Estimates, from a fitted model

For each compound: ML-estimated average atomic volume [Å³]; ML-estimated Debye temperature θ_D [K]; ML-estimated isotropic shear modulus [GPa]; ML-estimated Young modulus [GPa]
Ba2Ni9O14: 11.3 400 54 140
Nd(Mo₃O₄)₂: 12.3 430 73 190
Gd3Si2ClO8: 13.5 430 56 140
potassium silver molybdenum oxide KAgMoO₄ (space group Fd3̄m): 16.4 220 12.2 32
Co₀.₀₅Rh₀.₉₅ intermetallic: 13.7 480 146 360
GdPdAs (space group P63mc): 19.9 250 43.7 110
RbH₃C₃SBr₂O₃: 16.6 170 5.6 14
rubidium vanadium indium oxide RbV₂InO₇ (space group P2₁/c): 16.2 320 24.1 63
lithium terbium chromium antimonide Li₃TbCrSb₄: 22 230 24.3 60
SrGa: 31 230 18.7 46
MoTl₂Ge₃O₉: 15.3 310 31.9 80
cadmium rhenium sulfide Cd₂Re₆S₁₁: 19.6 220 27.7 70
Tl₄GeTe₃: 31 120 13.2 34
manganese chloride MnCl₃: 23 210 9.8 25
CaGeSe₂S: 25 240 17.9 46
KH₀.₉₄F₀.₀₆: 23 310 10.6 25
LaHo₂C₄NO₈: 12.9 370 37.1 100
K₅Na₂As₃S₉: 27 210 8.5 22
CsLiZnSi4O10: 14.3 430 31.4 78
V₃I₀.₀₅O₄.₉₅: 10.2 590 77 200
Cs₂As₄Zn₄O₁₅: 16.7 270 17.9 46
Ge₂Pd: 17.0 260 35.1 100
erbium tantalum boride ErTaB₃: 11.5 550 167 390
K₅CrP₂O₈F₂: 15.1 380 24.4 61
CuH2Pb2Cl1.8Br1.2O2: 18.6 170 12.3 32
Li₃SbAs₂: 19.4 270 20.0 49
Ge₃₆H₂₂Br₃O₁₀: 17.4 240 15.2 38
HfIrSn intermetallic: 18.8 250 67 180
BaGe₆P₂H₅O₆: 15.9 270 17.3 42
TaGa3H5Br5N: 21 150 6.4 16
lead molybdenum rhenium oxide PbMo₀.₉Re₀.₁O₄: 15.1 240 21.6 56
Gd₅In₅Al₁₂Fe₄Si₆: 18.3 360 54 130